Surrogate-model predictions

When skutterudite IrAs₃(110) with a trigonal Te(101̄0) overlayer is calculated with ML-r2SCAN+rVV10, the W_sep is 1.34 J/m2. When rhombohedral HgIn(112̄0) with a hexagonal Hf(101̄1) overlayer is calculated with ML-r2SCAN+rVV10, the W_sep is 2.55 J/m2. We ran ML-r2SCAN+rVV10 on W(110) on TiSi(110) (FeB structure) (remark: this method has passed no lab check, and failed one on pairs that react) and found that its W_sep is 3.91 J/m2. We ran ML-r2SCAN+rVV10 on CsCl-type NdHg(110) with a hexagonal MnBi(101̄0) overlayer and found that its W_sep is 1.38 J/m2.